Surrogate-model predictions

When a complex of substitutional calcium on the hafnium sublattice and copper at a hafnium site in monoclinic HfO2 is calculated with estimated HSE06, the reaction energy gain for Ca_Hf(-2) + Cu_Hf(-1) → Ca_Hf–Cu_Hf(-3) is 0.29 eV. When one Sn atom in place of a host Al atom and the Y_Al substitutional defect on neighbouring sites in α-Al2O3 is calculated with surrogate HSE06, the binding energy, neutral complex from neutral partners is 0.13 eV.